Note: every value here is a machine-learned estimate of the named method's result; none was calculated or measured. Some random noise has been added.

[ML-HSE06] The pair binding strength (energy by which the neutral pair lies below its separate neutral constituents) for the nearest-neighbour configuration of one Ru atom in place of a host Mo atom and the Al adatom in monolayer MoS2 is 2.3 eV.
Note on the nearest-neighbour configuration of a single Ge atom replacing Si and Bi occupying one N site in orthorhombic Si2N2O: pair dissociation energy (energy needed to split the neutral pair into isolated neutral defects) with ML-HSE06 is 1.5 eV.
Going by ML-HSE06, the defect-pair binding energy for the 1NN complex of the Ru_Te substitutional defect with the C-on-Mo substitution in monolayer MoTe2 (remark: all defects neutral) should be 2.9 eV.
Going by ML-HSE06, the pair binding strength (energy by which the neutral pair lies below its separate neutral constituents) for a complex of an interstitial Cr atom and one Zn atom in an interstitial position at nearest-neighbour separation in wurtzite BeO should be 0.0 eV.
The entry for one S atom in place of a host O atom and F at an interstitial site on neighbouring sites in polar orthorhombic HfO2 (remark: all defects neutral) records the ML-HSE06 pair binding energy as 0.5 eV.
The ML-HSE06 prediction for the neutral-pair binding energy (positive when the pair is more stable than its separate neutral parts) of diamond with B on the C sublattice sitting right next to Y on the C sublattice is 2.48 eV.
For reference, the ML-HSE06 neutral-pair binding energy (positive when the pair is more stable than its separate neutral parts) for GaSb (F-43m) containing Pt substituting for Ga and an empty Ga lattice site as nearest neighbours is -0.1 eV.
Within the ML-HSE06 approximation, the neutral-pair binding energy for a single Nb adatom with a single vanadium atom replacing W as its nearest neighbour in monolayer WS2 takes the value 1.6 eV.
